# A fitted model's guesses (not simulated directly)

Calculations on AgTa0.25Nb0.75O3/BiScO3 on Ba0.5Pb0.5TiO3(001) with an ML model of a dielectric-dependent hybrid+SOC (remark: this method failed a lab check) yield an E_v(first layer) - E_v(second layer) of -0.11 eV.
Calculations on the BaTiO3–KSb0.75Nb0.25O3 heterointerface (substrate: Sr0.5Pb0.5Sn0.75Ti0.25O3(001)) with an ML model of a dielectric-dependent hybrid+SOC (remark: this method failed a lab check) yield an E_v(first layer) - E_v(second layer) of 0.58 eV.
Calculations on the PbHfO3–La0.5Y0.5Al0.5Lu0.5O3 heterointerface (substrate: KTaO3(001)) with an ML model of a dielectric-dependent hybrid+SOC (remark: this method failed a lab check) yield an E_v(first layer) - E_v(second layer) of 0.49 eV.
Calculations on the β-Ga2O3–β-AlGaO3 heterointerface (substrate: β-Al1.5In0.25Ga0.25O3(010)) with an ML model of a dielectric-dependent hybrid+SOC (remark: this method failed a lab check) yield an E_v(first layer) - E_v(second layer) of 0.01 eV.